Approximate values from a learned model for real and hypothetical materials:

According to ML-r2SCAN, Li3PaSn2Se6 (space group C2/m) has an electronic band gap at the r2SCAN level without SOC of 0.90 eV. At the ML-r2SCAN level, Bi2Sr2O2Te3 (space group R-3) shows an electronic band gap at the r2SCAN level without SOC of 1.37 eV. At the ML-r2SCAN level, C4H4CdN4O6 (space group P21/c) shows an electronic band gap at the r2SCAN level without SOC of 3.21 eV. According to ML-r2SCAN, C14H10ClAs3O4 (space group P-1) has an electronic band gap at the r2SCAN level without SOC of 3.27 eV. At the ML-r2SCAN level, Sr6N3IBr2 (space group P-3m1) shows an electronic band gap at the r2SCAN level without SOC of 2.25 eV. According to ML-r2SCAN, Rb2B4O7 (space group P-1) has an electronic band gap at the r2SCAN level without SOC of 5.35 eV. According to ML-r2SCAN, Bi15H14BrN2O3Zn (space group Pc) has an electronic band gap at the r2SCAN level without SOC of 0.54 eV. According to ML-r2SCAN, NASICON NaTi2P3O12 has an electronic band gap at the r2SCAN level without SOC of 3.04 eV.